Estimated by a model fitted to DFT

Fd-3m ZrMo2(111) on P63/mmc Re(0001); ML-r2SCAN+rVV10; work of separation: 5.78 J m-2
Ir (001)/Mo-terminated SrMoO3 (001) (cubic perovskite type) interface; ML-r2SCAN+rVV10 (remark: this method has passed no lab check, and failed one on pairs that react); work of separation: 3.17 J m-2
TaN (11-20) (P-6m2)/MnGa (001) interface; ML-r2SCAN+rVV10; work of separation: 3.99 J m-2
Ccce AuSn4(001) on I41md NbAs(001); ML-r2SCAN+rVV10; work of separation: 2.71 J m-2
GaPO4 (0001)/SrGeTeO6 (0001) interface; ML-r2SCAN+rVV10; work of separation: 2 J m-2
R-3m Bi(0001) on P4/mmm CoPt(001); ML-r2SCAN+rVV10; work of separation: 2.26 J m-2
Mo (100)/RuGe (100) interface; ML-r2SCAN+rVV10 (remark: this method failed a lab check: work of separation); work of separation: 4.26 J m-2
Hf2Si (001)/CdTe (100) interface; ML-r2SCAN+rVV10 (remark: this method failed a lab check: work of separation); work of separation: 2.43 J m-2
Ga (010)/Pd2Si (10−11) (Fe2P type) interface; ML-r2SCAN+rVV10 (remark: this method has passed no lab check, and failed one on pairs that react); work of separation: 2.42 J m-2
Ir2P (100)/PrOCl (001) interface; ML-r2SCAN+rVV10 (remark: this method failed a lab check: work of separation); work of separation: 0.99 J m-2
NbB2 (10-11)/WSi2 (101) interface; ML-r2SCAN+rVV10; work of separation: 3.74 J m-2
CuScO2 (11-20)/ZrSe3 (001) interface; ML-r2SCAN+rVV10; work of separation: 0.49 J m-2
Pnma Co2Si(101) on P4/mmm PdHg(110); ML-r2SCAN+rVV10; work of separation: 3.11 J m-2
ScB12 (110)/GaP (110) interface; ML-r2SCAN+rVV10 (remark: this method failed a lab check: work of separation); work of separation: 2.47 J m-2
Ru (0001)/NiGe (111) (MnP type) interface; ML-r2SCAN+rVV10 (remark: this method has passed no lab check, and failed one on pairs that react); work of separation: 3.89 J m-2
InAs (111)A/Sb2Te3 (0001) interface; ML-r2SCAN+rVV10; work of separation: 0.43 J m-2
YPt3 (111)/VNi3 (112) interface; ML-r2SCAN+rVV10; work of separation: 4.04 J m-2
Hf3AlN (010)/Hf5Ge3 (10-10) interface; ML-r2SCAN+rVV10; work of separation: 4.13 J m-2
Pm-3m NbIr3(100) on P-3m1 SrMg2Sb2(0001); ML-r2SCAN+rVV10 (remark: this method failed a lab check: work of separation); work of separation: 2.86 J m-2
Ni3Se2 (11-20)/LiTl (110) interface; ML-r2SCAN+rVV10; work of separation: 2.08 J m-2
Li (110)/MgCO3 (10−14) (calcite type) interface; ML-r2SCAN+rVV10 (remark: this method failed a lab check: a work of adhesion's change between two substrates); work of separation: 0.74 J m-2
Pb (111)/SiO2 (001) (α-cristobalite structure) interface; ML-r2SCAN+rVV10 (remark: this method failed a lab check: a work of adhesion's change between two substrates); work of separation: 0.85 J m-2
YRh2 (110)/TiGa3 (112) interface; ML-r2SCAN+rVV10; work of separation: 3.49 J m-2
Mo (110)/Ta2Te3 (20-1) interface; ML-r2SCAN+rVV10; work of separation: 1.64 J m-2